Estimates, from a fitted model

For each compound: ML-estimated band gap energy [eV]; ML-estimated enthalpy of formation [eV/atom]; ML-estimated volume per atom V₀ [Å³]; ML-estimated thermal expansion coefficient [10⁻⁶/K]
Mg2Si0.97Sn0.03 | 0.78 -0.22 21.6 13
rubidium hexatitanate (Rb2Ti6O13) | 3.28 -3.16 13.01 9
LaSrBr4 | 2.29 -2.31 32.3 23
Cu0.1Li0.9I | 4.45 -1.30 28.3 46
NbGdSr2O6 | 3.98 -3.37 14.25 8
Gd5O10Se2Br3 | 4.33 -2.77 17.29 15
MnTl2GeS4 | 2.17 -0.60 25.1 12
GdLiCs2Cl6 elpasolite | 6.23 -2.48 29.1 31